Properties predicted by machine learning for materials that may not exist (not calculations):

Task: estimate the ML-r2SCAN result for a single tin impurity atom in β-tungsten.
Answer: heat of solution from its element 1.64 eV